# Learned estimates of DFT results for known or invented materials (not simulated directly)

crystal & theory & volumetric mass density [g/cc] \\
\hline
amorphous Al66Ge34 oxynitride with 30% N & an ML model of a learned potential & 3.41 \\
glassy Ge–Si–S (30 at.% Ge, 17 at.% Si and 53 at.% S) & an ML model of a learned potential & 2.62 \\
glassy Si-Al-Y-O-N (cation ratio Si:Al:Y = 51:30:19, N/(N+O) = 0.07) & an ML model of a learned potential & 3.06 \\
amorphous Sr59Al26Si15 oxide & an ML model of a learned potential & 3.84 \\
glassy Si$_{0.63}$Al$_{0.28}$Sc$_{0.09}$O$_{x}$ & an ML model of a learned potential & 2.43 \\
glassy Ga–Sb–Se–S (12 at.% Ga, 6 at.% Sb, 72 at.% Se and 10 at.% S) & an ML model of a learned potential & 4.26 \\
amorphous Si18Sb13Te61Se8 & an ML model of a learned potential & 4.85 \\
glassy Si-Sc-O-N (cation ratio Si:Sc = 84:16, N/(N+O) = 0.4) & an ML model of a learned potential & 2.80 \\
amorphous As21Ge22Ta11S46 & an ML model of a learned potential & 3.89 \\
amorphous As69Ti31 oxynitride with 32% N & an ML model of a learned potential & 4.23 \\
glassy Si$_{0.43}$Ti$_{0.35}$Sr$_{0.22}$O$_{x}$ & an ML model of a learned potential & 3.41 \\
glassy La$_{0.56}$Al$_{0.28}$Si$_{0.16}$O$_{x}$ & an ML model of a learned potential & 4.94 \\
amorphous Si55Sc29Y11Al5 oxide & an ML model of a learned potential & 3.00 \\
glassy Si–As–Se (26 at.% Si, 6 at.% As and 68 at.% Se) & an ML model of a learned potential & 3.23 \\
amorphous Si58Ta39Sc3 oxide & an ML model of a learned potential & 4.09 \\
glassy Ge$_{0.64}$Al$_{0.36}$O$_{x}$ & an ML model of a learned potential & 3.24 \\
glassy Ge–Sb–Te (26 at.% Ge, 26 at.% Sb and 48 at.% Te) & an ML model of a learned potential & 5.78 \\
glassy Si-Mg-O-N (cation ratio Si:Mg = 70:30, N/(N+O) = 0.29) & an ML model of a learned potential & 2.67 \\
glassy Ga–Sb–Te–S (11 at.% Ga, 22 at.% Sb, 12 at.% Te and 55 at.% S) & an ML model of a learned potential & 4.15 \\
glassy Al$_{0.44}$Si$_{0.42}$Ti$_{0.14}$O$_{x}$ & an ML model of a learned potential & 2.60 \\
glassy Ge–As–Se–S (6 at.% Ge, 25 at.% As, 58 at.% Se and 11 at.% S) & an ML model of a learned potential & 3.94 \\
amorphous Te80Ta20 oxide & an ML model of a learned potential & 5.08 \\
glassy Ge–Sb–Te (27 at.% Ge, 19 at.% Sb and 54 at.% Te) & an ML model of a learned potential & 5.76 \\
glassy Si–As–Te–S (7 at.% Si, 35 at.% As, 45 at.% Te and 13 at.% S) & an ML model of a learned potential & 4.69 \\
amorphous Si49La46Y5 oxide & an ML model of a learned potential & 4.53 \\
glassy Ga–Sb–Te (3 at.% Ga, 26 at.% Sb and 71 at.% Te) & an ML model of a learned potential & 6.02 \\
glassy SiLaO$_{x}$ (Si:La = 78:22) & an ML model of a learned potential & 3.13 \\
glassy Si-Y-La-O-N (cation ratio Si:Y:La = 56:26:18, N/(N+O) = 0.38) & an ML model of a learned potential & 4.26 \\
amorphous As24Ge11Te65 & an ML model of a learned potential & 5.34 \\
amorphous Se55Al38La7 oxide & an ML model of a learned potential & 3.52 \\
glassy Si$_{0.74}$Al$_{0.19}$Ti$_{0.07}$O$_{x}$ & an ML model of a learned potential & 2.28 \\
glassy Ge–Si–Sb–Te (8 at.% Ge, 10 at.% Si, 34 at.% Sb and 48 at.% Te) & an ML model of a learned potential & 5.45 \\